Machine-learning estimates, not calculations

- orthorhombic Nb<sub>5</sub>B<sub>6</sub>(010) on a bcc molybdenum(111) substrate: ML-estimated r2SCAN+rVV10 interfacial work of separation 4.75 J/m^2
- hexagonal aluminum diboride (10-11) on a bcc vanadium(100) substrate: ML-estimated r2SCAN+rVV10 interfacial work of separation 4.61 J/m^2
- tetragonal Zr<sub>2</sub>Ni(211) on a trigonal magnesium iodide (01-11) substrate: ML-estimated r2SCAN+rVV10 (remark: this method failed a lab check: work of separation) interfacial work of separation 1.03 J/m^2
- cubic trimolybdenum silicide (100) on an orthorhombic scandium digermanide (010) substrate: ML-estimated r2SCAN+rVV10 interfacial work of separation 3.58 J/m^2